Output of a DFT surrogate for real and hypothetical materials (not simulated directly)

ML-HSE06 with spin–orbit coupling gives the GaAs–In₀.₆₂₅Al₀.₂₅Ga₀.₁₂₅P heterointerface grown on GaAs(001) (remark: this method failed a lab check) a conduction band step from GaAs to In₀.₆₂₅Al₀.₂₅Ga₀.₁₂₅P of 0.2 eV.

ML-r2SCAN with HSE06's shift gives melt-quenched amorphous Hf₀.₇₅Y₀.₂Si₀.₀₅O₀.₈₃₄N₀.₇₁₁ (remark: a learned potential made the glass; this method failed a lab check) an estimated optical band gap (Tauc) of 3.4 eV.

ML-r2SCAN meta-GGA predicts that the (011) surface of CuGeSeTe (I212121) has a surface formation energy of 0.3 J/m2.

ML-r2SCAN+rVV10 predicts that K₃Dy₂YTe₆ (#12) has a m_e* of 0.5 m₀.

ML-r2SCAN with HSE06's shift predicts that melt-quenched amorphous 75.8SnO₂-21.1In₂O₃-3.1Al₂O₃ (mol%) (remark: a learned potential made the glass; this method failed a lab check) has an estimated optical band gap (Tauc) of 2.2 eV.

ML-r2SCAN meta-GGA predicts that a (001)-oriented surface of Au₄In₂N (#141) has a workfunction of 4.6 eV.

ML-r2SCAN meta-GGA predicts that a (0001)-oriented surface of Ti₁₅V₅Zn₁₆Fe₄ (#160) has a workfunction of 4.0 eV.

ML-r2SCAN meta-GGA gives Ba2Pt3PbO12 (Cm) an estimated energy band gap of 0.0 eV.

ML-HSE06 with spin–orbit coupling predicts that the Al₀.₁₈₇₅Ga₀.₈₁₂₅N–In₀.₂₅Al₀.₆₂₅Ga₀.₁₂₅N heterointerface grown on Al₀.₈₁₂₅Ga₀.₁₈₇₅N(0001) (remark: this method failed a lab check) has a conduction band step from Al₀.₁₈₇₅Ga₀.₈₁₂₅N to In₀.₂₅Al₀.₆₂₅Ga₀.₁₂₅N of -0.3 eV.

ML-r2SCAN meta-GGA predicts that crystalline Ru3Os on amorphous Al2O3 (remark: a learned potential made the glass; this method failed a lab check) has an effective work function of the metal on the dielectric of 4.8 eV.

ML-r2SCAN with HSE06 band edges gives the WB₂/ZnSe(001) interface (remark: this method failed a lab check) a Φ_Bn of 1.1 eV.

ML-r2SCAN meta-GGA predicts that a (101̄)-oriented surface of Mg₆HfV₂O₁₀ (#11) has an ionization potential of 1.9 eV.